Machine-learning estimates for materials that may not exist (not first-principles results):

When a (110) slab of KGaTe2 (No. 43) is calculated with ML-RPBE, the E_ads of OH (RPBE) is 0.47 eV.

When Na4Cu2SiPbO8 (P42/m) is calculated with ML-r²SCAN+U, the shear modulus G is 37.7 GPa.

We ran ML-DFT-r2SCAN on CaCuTeF (No. 129) and found that its static dielectric constant is 14.2.

We ran an ML model of a dielectric-dependent hybrid+SOC on the interface of PbZr0.75Ti0.25O3 with LaSc0.25Y0.75O3 on a (001) SrSnO3 substrate (remark: this method failed a lab check) and found that its conduction-band edge of the second layer above that of the first layer is 2.71 eV.

We ran ML-DFT-r2SCAN on a-SiAlON (31.3 at.% Si, 7.3 at.% Al, 36.8 at.% O and 24.5 at.% N) (remark: a learned potential made the glass) and found that its static dielectric constant ε0 is 6.46.

We ran ML-r²SCAN+rVV10 on 1L PtS2/AuIn2 (111) and found that its unrelaxed work of separation W_sep is 0.61 J/m2.

We ran ML-DFT-r2SCAN on a (120) slab of Ti4PdSb (No. 65) and found that its work function is 3.90 eV.

When the interface between Ga (010) and BeO (10−10) is calculated with ML-r²SCAN+rVV10 with HSE06 band edges, the n-type SBH is 5.27 eV.